Estimates from a network trained on simulations.

When the (10-11) surface of CaMg2F6 (space group #162) is calculated with ML-r2SCAN meta-GGA, the surface energy is 0.71 J/m².

When the (105) surface of Ti2Te (space group I4/mmm) is calculated with ML-r2SCAN meta-GGA, the surface energy is 0.95 J/m².

We ran ML-r2SCAN+U on the (110) surface of CrTiMoO6 (space group #102) and found that its surface energy is 0.93 J/m².

When the (10-14) surface of Zr2W3Ru (space group R-3m) is calculated with ML-r2SCAN meta-GGA, the surface energy is 3.01 J/m².